Estimated by a model fitted to DFT

baddeleyite-type HfO2, Hf-Y pair (Hf_O–Y_Hf) / ML-predicted HSE06 / pairing energy for Hf_O[4+] + Y_Hf[-] -> (Hf_O–Y_Hf)[3+] (positive means attraction) 1.37 eV
Si-I, S-Sc pair (S_Si–Sc_Si) / ML-estimated HSE06 / pairing energy for S_Si[2+] + Sc_Si[-] -> (S_Si–Sc_Si)[+] (positive means attraction) 1.95 eV
4H-SiC [P63mc], vacancy of C next to interstitial Cl / ML-estimated HSE06 (remark: shallow levels aren't counted) / trap level Et − Ev (3+/2+) 0.55 eV